{"compound": "C9H18As2O3Se", "space_group": "P-1", "method": "ML-hybrid DFT (HSE06)", "predicted bandgap [eV]": 4.69}
{"compound": "Al1 Co3 Zn2", "space_group": "R-3m", "method": "ML-DFT (r2SCAN)", "shear modulus of elasticity [GPa]": 67}
{"compound": "Ti6TeSe11", "space_group": "P31m", "method": "ML-DFT (r2SCAN)", "remark": "without LO-TO splitting", "top zone-centre optical mode [cm-1]": 316}
{"compound": "Ca4 Ge1 In3", "space_group": "P4/mmm", "method": "ML-DFT (r2SCAN)", "bulk modulus B [GPa]": 40.0}
{"compound": "In1 Mo1 O4", "space_group": "C2/c", "system": "absolute temperature 300 K", "method": "ML-r2SCAN+U", "isotopically pure lattice thermal conductivity [W/mK]": 4.4}
{"compound": "N8 Sc5 Zr2", "space_group": "Immm", "system": "neutral missing nitrogen atom, N-rich limit", "method": "ML-DFT (r2SCAN)", "energy of formation [eV]": -0.42}
{"compound": "Ag2 Co1 Cu1 O4", "space_group": "P2/m", "method": "ML-hybrid DFT (HSE06)", "electronic part of the relative permittivity (εel)": 8.8}
{"compound": "Cu3 Mn1 O24 V9", "space_group": "Immm", "method": "ML-hybrid DFT (HSE06)", "predicted bandgap [eV]": 0.28}
{"compound": "amorphous (ZrO2)0.675(Bi2O3)0.225(Al2O3)0.099", "method": "ML-DFT (r2SCAN)", "remark": "a learned potential made the glass", "low-frequency dielectric constant": 22.9}
{"compound": "Ag1 Pm1 Sb2", "space_group": "P4/nmm", "method": "ML-hybrid DFT (HSE06)", "remark": "4f levels left out", "predicted bandgap [eV]": 0.00}
{"compound": "Pt1 Rh2 Zn1", "space_group": "Cm", "system": "(021) slab", "method": "ML-DFT (r2SCAN)", "adsorption energy E_ads of O at the r2SCAN level [eV]": 0.36}
{"compound": "Si(111) with a NbS overlayer, with interfacial Mg", "method": "ML-DFT (r2SCAN)", "interfacial energy [J/m^2]": 0.26}